Estimated by a model fitted to DFT

{"formula": "cubic HoRh(100)/tetragonal La2BiO2(103)", "xc": "ML-predicted r²SCAN+rVV10", "ideal work of separation (W_sep) [J/m^2]": 2.25}
{"formula": "Ce(111) on KBr(001) (rock salt structure)", "xc": "ML-predicted r²SCAN+rVV10", "remark": "this method failed a lab check: a work of adhesion's change between two substrates", "separation work [J/m^2]": 0.43}
{"formula": "Sb(0001) bonded to Nb2C(0001) (anti-CdI2 structure)", "xc": "ML-predicted r²SCAN+rVV10", "remark": "this method has passed no lab check, and failed one on pairs that react", "separation work [J/m^2]": 2.16}
{"formula": "tetragonal CoPt(101)/cubic LaMg(111)", "xc": "ML-predicted r²SCAN+rVV10", "ideal work of separation (W_sep) [J/m^2]": 3.37}
{"formula": "tetragonal CaGeN2(001)/trigonal SrMg2As2(0001)", "xc": "ML-predicted r²SCAN+rVV10", "ideal work of separation (W_sep) [J/m^2]": 1.26}
{"formula": "Fm-3m Co2FeAl(100) on Pbam Bi2Al4O9(001)", "xc": "ML-predicted r²SCAN+rVV10", "remark": "this method failed a lab check: work of separation", "ideal work of separation (W_sep) [J/m^2]": 0.99}
{"formula": "tetragonal TiAl3(101)/cubic Nb3Ge(111)", "xc": "ML-predicted r²SCAN+rVV10", "ideal work of separation (W_sep) [J/m^2]": 3.92}
{"formula": "tetragonal RuO2(100)/tetragonal MgSb2O6(100)", "xc": "ML-predicted r²SCAN+rVV10", "remark": "this method failed a lab check: work of separation", "ideal work of separation (W_sep) [J/m^2]": 3.26}
{"formula": "R32 Ni3S2(10-11) on P4/mmm FePt(101)", "xc": "ML-predicted r²SCAN+rVV10", "ideal work of separation (W_sep) [J/m^2]": 2.11}
{"formula": "tetragonal SnO2(110)/orthorhombic Ag2GeS3(100)", "xc": "ML-predicted r²SCAN+rVV10", "ideal work of separation (W_sep) [J/m^2]": 0.43}
{"formula": "cubic HoHg(111)/tetragonal CoSn2(110)", "xc": "ML-predicted r²SCAN+rVV10", "ideal work of separation (W_sep) [J/m^2]": 2.81}
{"formula": "cubic V(100)/monoclinic Hf2Te(001)", "xc": "ML-predicted r²SCAN+rVV10", "ideal work of separation (W_sep) [J/m^2]": 2.29}
{"formula": "cubic TiW(100) [bcc (100)]/tetragonal MgF2(110)", "xc": "ML-predicted r²SCAN+rVV10", "remark": "this method failed a lab check: work of separation", "ideal work of separation (W_sep) [J/m^2]": 0.97}
{"formula": "NiAl(110) on Zr-ended CaZrO3(010) (orthorhombic perovskite structure)", "xc": "ML-predicted r²SCAN+rVV10", "remark": "this method failed a lab check: a work of adhesion's change between two substrates", "separation work [J/m^2]": 1.27}
{"formula": "P63cm GdInO3(10-10) on P42/mnm MgF2(110)", "xc": "ML-predicted r²SCAN+rVV10", "ideal work of separation (W_sep) [J/m^2]": 1.06}
{"formula": "Ce(111) on CaMoO4(001) (scheelite structure)", "xc": "ML-predicted r²SCAN+rVV10", "remark": "this method failed a lab check: a work of adhesion's change between two substrates", "separation work [J/m^2]": 2.2}
{"formula": "Pm-3m RuAl(110) on P-3m1 CaZn2P2(10-11)", "xc": "ML-predicted r²SCAN+rVV10", "remark": "this method failed a lab check: work of separation", "ideal work of separation (W_sep) [J/m^2]": 1.9}
{"formula": "orthorhombic V2C(010)/rhombohedral RbNdSe2(10-14)", "xc": "ML-predicted r²SCAN+rVV10", "remark": "this method failed a lab check: work of separation", "ideal work of separation (W_sep) [J/m^2]": 1.45}
{"formula": "monoclinic As2S3(010)/trigonal SrMg2Sb2(0001)", "xc": "ML-predicted r²SCAN+rVV10", "ideal work of separation (W_sep) [J/m^2]": 0.54}
{"formula": "orthorhombic CrB(010)/monoclinic TiO(001)", "xc": "ML-predicted r²SCAN+rVV10", "ideal work of separation (W_sep) [J/m^2]": 3.56}
{"formula": "cubic PdGa(110)/tetragonal Mo5Ge3(110)", "xc": "ML-predicted r²SCAN+rVV10", "ideal work of separation (W_sep) [J/m^2]": 3.55}
{"formula": "orthorhombic ZrO2(110)/cubic Bi12GeO20(110)", "xc": "ML-predicted r²SCAN+rVV10", "ideal work of separation (W_sep) [J/m^2]": 1.6}
{"formula": "I-4 Ni3P(110) on Pm-3m ZrIr3(100)", "xc": "ML-predicted r²SCAN+rVV10", "ideal work of separation (W_sep) [J/m^2]": 3.94}
{"formula": "cubic Ir(100)/cubic YPtSb(100)", "xc": "ML-predicted r²SCAN+rVV10", "remark": "this method failed a lab check: work of separation", "ideal work of separation (W_sep) [J/m^2]": 3.1}